Estimates, from a fitted model

Table. ML-estimated bulk modulus [GPa].
Pt2Zn 213
Ni2Mo3C0.51N0.49 339
Pt0.96Ni0.04MnO3 187
Ga2Al 66
In2K3Br9 13.1
Pd0.05Ni2.95Se2 108
ZnZr3Mg4Te6O29 162
MnReCl6 16.6
Fe2Ga9Ba 73
Au0.1Pd0.9Te2 63
As3N5 55
CoMn7O12 172
Pb2OS 35.3
FeO9S3 30.8
TiV2Hf2Te6O23 44.4
Mn2Cd0.06Tl1.94O7 207